Estimated by a model fitted to DFT

When P63/mmc Nb2AlC(10-10) on P63/mmc NbSe2(0001) is calculated with ML-estimated r2SCAN+rVV10, the interfacial work of separation is 1.4 J/m^2. When Pm-3m Cu3Au(100) on Pm-3m SrTiO3(110) is calculated with ML-estimated r2SCAN+rVV10 (remark: this method failed a lab check: work of separation), the interfacial work of separation is 1.15 J/m^2. When I4mm BaSrTi2O6(110) [perovskite (100)] on I-42d ZnGeP2(100) is calculated with ML-estimated r2SCAN+rVV10, the interfacial work of separation is 1.14 J/m^2. When NbTe4(110) (P4/mcc) grown on NiAl(110) (Pm-3m) is calculated with ML-estimated r2SCAN+rVV10, the interfacial work of separation is 0.94 J/m^2.